Q: What does ML-DFT-r2SCAN give for orthorhombic Sr-Mg-Ga compound Sr6Mg2Ga (Fmmm, #69)?
A: The C11 is 34 GPa.

Q: What does ML-DFT-r2SCAN give for monoclinic Gd4VIr2O12 (gadolinium vanadium iridium oxide) (Pc, #7)?
A: The Young's modulus of elasticity is 173 GPa.